Compound	Theory	Remark	Formation energy [eV/atom]
amorphous As51Al20Mg18Ti11 oxide	ML-r2SCAN meta-GGA	a learned potential made the glass	-2.47
amorphous SiO2–TiO2 (92 mol% SiO2, 8 mol% TiO2)	ML-r2SCAN meta-GGA	a learned potential made the glass	-2.93
silicon aluminum yttrium oxynitride glass (Al/(Si+Al+Y) = 0.2, Y/(Si+Al+Y) = 0.02, N/(N+O) = 0.24)	ML-r2SCAN meta-GGA	a learned potential made the glass	-2.44
amorphous Mg61Al34Sc5 oxide	ML-r2SCAN meta-GGA	a learned potential made the glass	-2.95